Calculated results with some random noise added

monoclinic ZrO₂, nearest-neighbor Mg_Zr–Nb_Zr pair by approximate HSE06 -> charge-state transition level (-/2-) referenced to the VBM 4.01 eV
TiSrO₃ (I4/mcm), diffusion of interstitial Al, tetragonal, 3+ charge state by approximate r²SCAN -> migration energy (Em) for three-dimensional transport 0.28 eV